Machine-learning estimates, not calculations

We ran ML-HSE06 on Ru interstitial [+2] in HfO2 (polar orthorhombic) and found that its migration enthalpy is 3.4 eV.